## a-TiNbTaOx (Ti:Nb:Ta = 51:30:19)
ML-r2SCAN+rVV10 results
remark: a learned potential made the glass
energy of formation: -3.10 eV per atom

## V₂W₂O₁₁ (P1̄), (11̄0) face
ML-r2SCAN+D4 results
ionization potential (IP): 8.35 eV

## Mg₂YPSe₂ (P3m1)
ML-r2SCAN+rVV10 results
compression modulus: 63 GPa

## Mg₂HfO₄ (C2/m), Ga_Hf
ML-HSE06 results
remark: further charges may be stable
trap level Et − Ev (0/-1): 1.04 eV